Estimates, from a fitted model

# ML-estimated band gap [eV]
Sr2NiOsO6: 0.62
Cs3InCl6: 4.89
Si0.02Yb0.98BiO4: 3.14
Sr0.1Ba0.9Sc2Te4: 0.98
Cs2Ti0.89Sn0.11Br6: 1.67
Co9Ag9S16: 0.91
Fm-3m Ir0.03Sr0.97S: 3.69
Dy0.8Tl0.2Br3: 3.88